Machine-learning estimates, not calculations

A nearest-neighbor Ag_Hf–Li_Hf pair in ferroelectric orthorhombic HfO2 was studied in ML-DFT-HSE06, where its pairing energy (EF at midgap, isolated defects minus complex) equals -1.09 eV. A nearest-neighbor As_Ga–Be_i pair in monoclinic Ga2O3 was studied in ML-predicted DFT-HSE06, where its pairing energy (As_Ga•• + Be_i•• → (As_Ga–Be_i)••••, isolated defects minus complex) equals -1.22 eV.